Approximate values: calculated results with some random noise added.

The approximate HSE prediction for the segregation energy (from the interior of Si0.75Ge0.25) of Na_i at the Si/Si0.75Ge0.25(001) heterointerface (sheet concentration of 1.66×10¹⁴ atoms/cm²) (remark: the alloy is an ordered stand-in) is 0.1 eV.
With exchange and correlation described by approximate r²SCAN, the segregation energy (from the interior of GaAs) for H as an interstitial at the interface of AlAs on GaAs(001) (1.56×10¹⁴ per cm²) (remark: a nearly equal site gives another shift) is -0.01 eV.
For the segregation energy (from the interior of Si) of Li in an interfacial interstitial site of the Ge-on-Si(110) heterostructure (sheet concentration of 1.59×10¹⁴ atoms/cm²), approximate r²SCAN yields about -0.10 eV.
If approximate r²SCAN is used for interstitial F at the In0.5Al0.5As/InP(001) interface (sheet concentration of 1.43×10¹⁴ atoms/cm²), the resulting segregation energy (from the interior of In0.5Al0.5As) is about 0.01 eV.
In this work, the segregation energy (from the interior of Si0.25Ge0.75) for S in place of Ge or Si at the interface of Ge on Si0.25Ge0.75(001) (0.79×10¹⁴ per cm²) (remark: the alloy is an ordered stand-in) at the approximate r²SCAN level is about -0.04 eV.
As for interstitial H at the Si0.75Ge0.25/Si(110) interface (sheet concentration of 0.6×10¹⁴ atoms/cm²) (remark: the alloy is an ordered stand-in), the segregation energy (from the interior of Si) with approximate r²SCAN comes out at 0.0 eV.
In the case of Sb in place of As or P at the interface of In0.5Ga0.5As on InP(001) (1.43×10¹⁴ per cm²), the segregation energy (from the interior of In0.5Ga0.5As) from approximate r²SCAN is 0.11 eV.
The predicted segregation energy (from the interior of Si0.75Ge0.25) for Cl as an interstitial at the interface of Si0.75Ge0.25 on Si(001) (1.69×10¹⁴ per cm²) (remark: the alloy is an ordered stand-in), using approximate HSE, is about 0.0 eV.
Our approximate r²SCAN estimate of the segregation energy (from the interior of Si) for Sn substituting for Ge or Si at the Si0.5Ge0.5/Si(111) heterointerface (sheet concentration of 1.95×10¹⁴ atoms/cm²) (remark: the alloy is an ordered stand-in) is about 0.06 eV.
